Output of a DFT surrogate for possibly hypothetical materials:

ML-HSE gives Hg8HfTi7O24 (I4/m) an estimated energy gap of 2.66 eV.

ML-HSE06+D3 gives ZnCd3Te4 (I-42m) an estimated energy gap of 1.72 eV.

ML-HSE gives Mn5(AsO4)3N (P63/m) an estimated energy gap of 2.88 eV.

ML-HSE predicts that La2GaGe3 (Fmmm) has an estimated energy gap of 0.00 eV.

ML-HSE gives Li3Ca2RuO6 (C2/c) an estimated energy gap of 2.98 eV.

ML-HSE predicts that LiZn2InS4 (I-42m) has an estimated energy gap of 3.21 eV.

ML-HSE predicts that K3RbMg2Si2O8 (Pc) has an estimated energy gap of 5.65 eV.

ML-HSE gives UHBr2 (P-1) an estimated energy gap of 2.10 eV.

ML-evGW0 gives YNdSe3 (R3m) (remark: 4f levels left out) an estimated energy gap of 2.82 eV.

ML-HSE gives Ca6Nd2YBi3O18 (P-1) (remark: 4f levels left out) an estimated energy gap of 3.40 eV.

ML-HSE06 with spin-orbit coupling gives Zr3Ge3Te2Se8 (P-1) an estimated energy gap of 0.68 eV.

ML-HSE gives ReSeS (F-43m) an estimated energy gap of 0.91 eV.

ML-GW (G₀W₀@r2SCAN) predicts that Mn2O2(CN2) (P63/mmc) has an estimated energy gap of 2.21 eV.

ML-HSE predicts that Sn(OH)Cl (C2221) has an estimated energy gap of 3.63 eV.

ML-HSE predicts that CsAgF2 (P4/nmm) has an estimated energy gap of 3.37 eV.

ML-HSE gives DyPdSi (Imm2) (remark: 4f levels left out) an estimated energy gap of 0.00 eV.

an ML model of an optimally tuned hybrid with spin-orbit coupling predicts that Sn7PdO16 (Immm) has an estimated energy gap of 3.21 eV.

ML-HSE gives Lu2O2Se (P-3m1) an estimated energy gap of 3.02 eV.

ML-HSE predicts that LiCl·H2O (Cmcm) has an estimated energy gap of 6.93 eV.

ML-HSE gives Zn5SeS4 (I-4) an estimated energy gap of 3.17 eV.

ML-HSE gives Ba4Te3S (Pmmm) an estimated energy gap of 2.28 eV.

ML-GW (G₀W₀@r2SCAN) gives Hg2CdZnSe4 (I-42m) an estimated energy gap of 0.74 eV.

ML-HSE gives Mn10(CN2)9Cl2 (P-3m1) an estimated energy gap of 3.06 eV.

ML-HSE predicts that In8Ir(PF6)7F6 (P-1) has an estimated energy gap of 2.29 eV.

ML-HSE predicts that Cs2LiNp3S8 (P1) has an estimated energy gap of 1.37 eV.

ML-PBE0 gives AlSiS3 (Amm2) an estimated energy gap of 3.63 eV.

ML-HSE gives Cs2NiF4 (Pbam) an estimated energy gap of 5.96 eV.

ML-HSE gives FeCd2Te2Se (P3m1) an estimated energy gap of 1.56 eV.

ML-HSE predicts that NbAg2SbO6 (Pmc21) has an estimated energy gap of 2.67 eV.

ML-GW (G₀W₀@r2SCAN) gives Li2Gd2Th3SiN8 (P213) an estimated energy gap of 2.63 eV.

ML-HSE predicts that Ag10BrClF10 (P-1) has an estimated energy gap of 0.33 eV.

ML-HSE predicts that Na14Mg7Sn8Te28S (P-1) has an estimated energy gap of 1.58 eV.